A fitted model's guesses for materials that may not exist (not calculations)

## Hf3Co2Ge3Pd2 [P4/mmm]
ML-r2SCAN results
unscreened plasma frequency: 2.38 eV

## Sr2ZrO4 [Pbca], (010) surface, from the bulk band edges
ML-HSE06 results
IP: 5.15 eV